A fitted model's guesses (not simulated directly)

[ML-r²SCAN] CuMnSe2 (I-42d, tetragonal): estimated E_g = 0.00 eV
[ML-r²SCAN] Ca3Mg2Ga5Cu15 (I4mm, tetragonal): estimated E_g = 0.00 eV
[ML-r2SCAN+rVV10] beta-LiAsSe2: estimated E_g = 0.83 eV
[ML-r²SCAN] NaSr5Ti4Cr2N12 (P4mm): estimated E_g = 0.00 eV